a-Ge₂₈.₅Y₆.₇O₆₀.₃N₄.₅ was studied in an ML model of a learned potential, where its mass density equals 3.9 g/cm³. Within ML-r²SCAN, Hf2ScV15Si3 (Pmm2) is found to have a shear elastic modulus of 51 GPa.